Task: estimate the ML-r2SCAN result for monoclinic Li₂CaP₂O₇ [C2/c] (300 K).
Answer: lattice thermal conductivity without isotope scattering 2.89 W/mK

Q: What does ML-r2SCAN give for orthorhombic YInSiO₄ [Pnma] (temperature: 300)?
A: The isotropic average of the lattice thermal conductivity tensor at room temperature without isotopic disorder (phonon Boltzmann equation, r2SCAN meta-GGA) is 1.88 W/mK.

Task: estimate the ML-r2SCAN+U result for triclinic Sr₂P₃O₈ [P1̄] (300 K).
Answer: lattice thermal conductivity without isotope scattering 1.73 W/mK

Task: estimate the ML-r2SCAN result for Be2SnGeAs4 [I-4] (at 300 K).
Answer: lattice thermal conductivity without isotope scattering 31.4 W/mK

Q: What does ML-r2SCAN give for orthorhombic MgGaF₅ [C222₁]?
A: The isotropic average of the lattice thermal conductivity tensor at room temperature without isotopic disorder (phonon Boltzmann equation, r2SCAN meta-GGA) is 6.3 W/mK.

Task: estimate the ML-r2SCAN+U result for monoclinic Cr₆Mo₂WS₈O₁₆ [Cm] (300 K).
Answer: lattice thermal conductivity without isotope scattering 16.7 W/mK

Task: estimate the ML-r2SCAN+rVV10 result for monoclinic Fe₂ScSbS₅ [P2₁/c] (300 K).
Answer: lattice thermal conductivity without isotope scattering 1.50 W/mK

Q: What does ML-r2SCAN+U give for rhombohedral Sr₃YCoO₆ [R3̄c] (300 K)?
A: The lattice thermal conductivity without isotope scattering is 7.6 W/mK.

Q: What does ML-r2SCAN give for ZnCo2Te4 [Fd-3m]?
A: The isotropic average of the lattice thermal conductivity tensor at room temperature without isotopic disorder (phonon Boltzmann equation, r2SCAN meta-GGA) is 10.6 W/mK.

Task: estimate the ML-r2SCAN result for monoclinic AgAlSeTe [Pm] (300 K).
Answer: lattice thermal conductivity without isotope scattering 0.86 W/mK

Q: What does ML-r2SCAN give for orthorhombic NaSi₂N₃ [Cmc2₁]?
A: The isotropic average of the lattice thermal conductivity tensor at room temperature without isotopic disorder (phonon Boltzmann equation, r2SCAN meta-GGA) is 41 W/mK.

Q: What does ML-r2SCAN give for orthorhombic Sr₄SiSnO₈ [Aem2] (300 K)?
A: The lattice thermal conductivity without isotope scattering is 1.57 W/mK.

Task: estimate the ML-r2SCAN+rVV10 result for Fr3CsYNp3S8 [Pc] (at 300 K).
Answer: lattice thermal conductivity without isotope scattering 1.55 W/mK

Task: estimate the ML-r2SCAN result for orthorhombic europium tantalate (EuTaO₄) [Pnna] (300 K).
Answer: lattice thermal conductivity without isotope scattering 5.1 W/mK

Task: estimate the ML-r2SCAN+rVV10 result for RbPuBr6 [C2/m] (temperature: 300).
Answer: isotropic average of the lattice thermal conductivity tensor at room temperature without isotopic disorder (phonon Boltzmann equation, r2SCAN meta-GGA) 0.36 W/mK

Q: What does ML-r2SCAN give for BaSrNb4Pb2O16 [P1] (at 300 K)?
A: The lattice thermal conductivity without isotope scattering is 2.13 W/mK.